Properties predicted by machine learning (not first-principles results)

## monoclinic Bi2Sr2S2Se3 in C2/m, Sn atom occupying a Bi lattice site (Sn_Bi)
ML-r²SCAN with HSE06 band edges results
remark: further charges may be stable
(0/-1) CTL above the VBM: 0.68 eV

## interface between crystalline Os3MoN4 and a-ZrO2, with 7 interfacial O atoms per nm²
ML-DFT-r2SCAN results
remark: a learned potential made the glass
unrelaxed work of adhesion: 3.31 J/m2